# Estimates from a network trained on simulations for real and hypothetical materials

With ML-DD-r²SCANH with spin-orbit coupling, we obtain for Ca3 Mo1 O6 [#14] an excess of the least direct gap over the band gap by DD-r2SCANH of 0.148 eV.
Calculations on La1 O4 V1 [#88] with ML-DD-r²SCANH yield an excess of the least direct gap over the band gap by DD-r2SCANH of 0.022 eV.
With ML-DD-r²SCANH with spin-orbit coupling, we obtain for Ba8 Bi1 La7 O20 [#55] an excess of the least direct gap over the band gap by DD-r2SCANH of 0.041 eV.
Calculations on Ge1 O6 Sb2 [#15] with ML-DD-r²SCANH with spin-orbit coupling yield an excess of the least direct gap over the band gap by DD-r2SCANH of 0.113 eV.
Calculations on defect chalcopyrite ZnAl₂Te₄ with ML-DD-r²SCANH with spin-orbit coupling yield an excess of the least direct gap over the band gap by DD-r2SCANH of 0.095 eV.
With ML-DD-r²SCANH with spin-orbit coupling, we obtain for PbTeS3 [Pnma] an excess of the least direct gap over the band gap by DD-r2SCANH of 0.069 eV.
With ML-DD-r²SCANH with spin-orbit coupling, we obtain for As4 Mo1 Rb4 S14 Sn2 [#2] an excess of the least direct gap over the band gap by DD-r2SCANH of 0.035 eV.
With ML-DD-r²SCANH with spin-orbit coupling, we obtain for Rh1 Se1 Ta1 [#198] an excess of the least direct gap over the band gap by DD-r2SCANH of 0.167 eV.
Calculations on Cd1 Hg2 S3 [#166] with ML-DD-r²SCANH with spin-orbit coupling yield an excess of the least direct gap over the band gap by DD-r2SCANH of 0.007 eV.
With ML-DD-r²SCANH with spin-orbit coupling, we obtain for SnSb4Se8 [F-43m] an excess of the least direct gap over the band gap by DD-r2SCANH of 0.446 eV.
With ML-DD-r²SCANH with spin-orbit coupling, we obtain for BiFeF8 [C2/m] an excess of the least direct gap over the band gap by DD-r2SCANH of 0.031 eV.
Calculations on Ca3 O6 Te1 [#14] with ML-DD-r²SCANH with spin-orbit coupling yield an excess of the least direct gap over the band gap by DD-r2SCANH of 0.245 eV.